Surrogate-model predictions

ML-predicted HSE06 gives the nearest-neighbour pair of the Mn interstitial and F substituting for O in hexagonal La2O3 (remark: shallow levels aren't counted) a thermodynamic 0/-2 level above the valence band of 4.94 eV. ML-estimated HSE06 gives the Hf_Si substitutional defect as a nearest neighbour of I at a site normally held by N in beta-Si3N4 a charge-conserving binding energy for Hf_Si(0) + I_N(0) → Hf_Si–I_N(0) of 1.24 eV. ML-estimated HSE06 gives Bi occupying one Ge site and a single Na atom replacing Ge on neighbouring sites in diamond-cubic Ge in Fd-3m an energy gain upon Bi_Ge(+1) + Na_Ge(-2) → Bi_Ge–Na_Ge(-1) of 1.02 eV. ML-predicted HSE06 predicts that Cu on the Ga site paired with Mo on the Ga site in wurtzite GaN in P63mc has a binding energy evaluated at the valence band's top of 0.79 eV. ML-predicted HSE06 gives the nearest-neighbour configuration of the Co_i defect and a single Cd atom replacing La in rhombohedral perovskite LaAlO3 a complex binding energy for total charge -1 of 0.67 eV. ML-predicted r2SCAN predicts that As on interstitial sites, q = +5 in orthorhombic YF3 has a migration barrier of 2.34 eV. ML-predicted DFT-HSE06 predicts that vanadium migration by the interstitial mechanism in Ga2O3 in C2/m (β-phase, charge +5) has a migration barrier of 1.11 eV. estimated HSE06 predicts that a Li_i interstitial next to interstitial N in zinc-blende GaAs (remark: shallow levels aren't counted) has a location of ε(+1/0) above the valence band edge of 0.19 eV. ML-HSE06 predicts that Ca on Cu's site next to La on Cu's site in cuprite Cu2O has an energy lowering upon pairing, Ca_Cu(+1) + La_Cu(+1) → Ca_Cu–La_Cu(+2) of -0.11 eV. estimated HSE06 predicts that substitutional C on the O sublattice paired with Na substituting for Al in sapphire (Al2O3) (remark: shallow levels aren't counted) has a 0/-2 ionization level above the VBM of 4.22 eV. ML-HSE06 gives a defect pair of Pd at a substitutional site and a vanadium interstitial in diamond cubic silicon in Fd-3m (remark: shallow levels aren't counted) a charge-state transition level (+1/0) referenced to the VBM of 0.64 eV. surrogate HSE06 hybrid DFT predicts that C substituting for B next to a vanadium interstitial in h-boron nitride in No. 194 (remark: shallow levels aren't counted) has a trap level Et − Ev (+2/+1) of 1.68 eV. estimated HSE06 gives the nearest-neighbour pair of substitutional P on the O site and the In_Sn substitutional defect in rutile SnO2 a binding energy with pair and constituents neutral of 2.1 eV. surrogate HSE06 predicts that O substituting for N directly beside the C_i defect in wurtzite AlN (remark: shallow levels aren't counted) has a transition level above valence band (+1/0) of 2.67 eV. ML-predicted HSE06 predicts that the nearest-neighbour configuration of one C atom in an interstitial position and a vacancy left by a missing Zr atom in monoclinic ZrO2 has a binding energy at E_F = the conduction band's bottom of -1.32 eV. ML-predicted r2SCAN predicts that P migration by the interstitial mechanism in Y2O3 in Ia-3 (bixbyite, charge +3) has a migration barrier of 1.93 eV. ML-estimated r2SCAN predicts that Sn on Si moving with a neighbouring V_Si in fluorite-type NiSi2 has a migration barrier of 1.75 eV. surrogate HSE06 predicts that S on O's site next to Si on Zr's site in HfZrO4 in Pc (an ordered alloy) (remark: shallow levels aren't counted) has a +2/0 charge-state transition energy above the VBM of 2.27 eV. estimated HSE06 gives Mg in place of one C atom paired with Mn in place of one Si atom in 4H-SiC (remark: shallow levels aren't counted) a transition level above valence band (0/-1) of 1.62 eV. ML-HSE06 gives interstitial Mn with charge +1 in Si2N2O in Cmc21 (orthorhombic) an activation energy for migration of 0.34 eV. surrogate HSE06 predicts that the Fe interstitial adjacent to Fe at a site normally held by Zn in wurtzite ZnO has a binding energy of the complex formed via Fe_Zn(0) + Fe_i(+1) → Fe_Zn–Fe_i(+1) of 0.54 eV. ML-predicted HSE06 predicts that I at a site normally held by O immediately neighbouring a vacancy left by a missing Mg atom in rock-salt MgO (remark: shallow levels aren't counted) has a +4/+3 charge-state transition energy above the VBM of 0.45 eV. ML-predicted HSE06 gives Sn on Si's site next to Sr on Si's site in α-quartz SiO2 in P3221 a fixed-charge binding energy (q = -1) of 0.36 eV. ML-predicted HSE06 gives the +3 state of Al atom at an interstitial site in ZnTe (zinc-blende) a rate-limiting migration barrier of 0.95 eV. surrogate r2SCAN gives Te_P bound to a nearest-neighbour P vacancy, q = 0 in zinc-blende InP a migration barrier of 2.51 eV. ML-HSE06 gives the 1NN complex of a single Mn interstitial with one Ta atom in place of a host Ti atom in rutile (TiO2) (remark: shallow levels aren't counted) a transition level above valence band (+1/0) of 3.06 eV. ML-HSE06 predicts that C on Hf's site next to Zn on Hf's site in HfSiO4 in I41/amd (remark: shallow levels aren't counted) has a position of the -4/-6 level above the VBM of 6.74 eV. ML-HSE06 predicts that a nearest-neighbor pair of Ag in place of one Hf atom and an Ag atom occupying a Hf site in monoclinic HfO2 has a binding energy (Fermi level at mid-gap) of -1.44 eV. ML-HSE06 gives the Nb_Ca-P_Ca pair in cubic CaF2 (remark: shallow levels aren't counted) a transition level above valence band (-2/-3) of 8.27 eV. ML-estimated HSE06 predicts that mobile interstitial Pt, q = +1 in BeO in P63mc (wurtzite) has a migration barrier of 1.22 eV. ML-r2SCAN predicts that the S_Ti–V_Ti complex in TiN in Fm-3m (rock-salt) has a hopping barrier for long-range diffusion of 3.77 eV. estimated HSE06 predicts that Si on O's site next to interstitial O in InGaZnO4 in P2/m (an ordered alloy) has an association energy for Si_O(+4) + O_i(0) → Si_O–O_i(+4) of 2.49 eV.